{"compound": "SrSnGa2O6 (10-14) surface", "space_group": "R-3, rhombohedral", "method": "an ML model of the study of adsorption in HSE06 (starting from r2SCAN's structures)", "adsorption energy of HCOO by HSE06 [eV]": -0.22}
{"compound": "Cu20Mg3As6 (331) surface", "space_group": "Fm-3m, cubic", "method": "ML-RPBE", "adsorption energy of OH by RPBE [eV]": -0.67}